{"compound": "amorphous Ca75Al25 oxynitride with 50% N", "method": "ML-r2SCAN with HSE06's shift", "remark": "a learned potential made the glass; this method failed a lab check", "predicted Tauc gap [eV]": 2.91}
{"compound": "a-Zr₀.₃₅Ti₀.₂₉Ta₀.₂₂Nb₀.₁₄O₂.₁₈", "method": "ML-r2SCAN with HSE06's shift", "remark": "a learned potential made the glass; this method failed a lab check", "predicted Tauc gap [eV]": 4.30}
{"compound": "a-Se₀.₄₄Si₀.₄₂As₀.₁₄", "method": "ML-r2SCAN with HSE06's shift", "remark": "a learned potential made the glass; this method failed a lab check", "predicted Tauc gap [eV]": 1.96}
{"compound": "a-Se₀.₅₅Ga₀.₂₃Ge₀.₂₂", "method": "ML-r2SCAN with HSE06's shift", "remark": "a learned potential made the glass; this method failed a lab check", "predicted Tauc gap [eV]": 1.29}
{"compound": "amorphous W37Nb29Ge22Hf12 oxide", "method": "ML-r2SCAN with HSE06's shift", "remark": "a learned potential made the glass; this method failed a lab check", "predicted Tauc gap [eV]": 4.19}
{"compound": "a-Se₀.₃₉As₀.₃₈Ti₀.₂₃", "method": "ML-r2SCAN with HSE06's shift", "remark": "a learned potential made the glass; this method failed a lab check", "predicted Tauc gap [eV]": 1.45}
{"compound": "a-Ge₀.₆₂Si₀.₃₈Ox", "method": "ML-r2SCAN with HSE06's shift", "remark": "a learned potential made the glass; this method failed a lab check", "predicted Tauc gap [eV]": 5.40}
{"compound": "a-Ta₀.₇₇B₀.₂₃O₂.₂₇", "method": "ML-r2SCAN with HSE06's shift", "remark": "a learned potential made the glass; this method failed a lab check", "predicted Tauc gap [eV]": 4.76}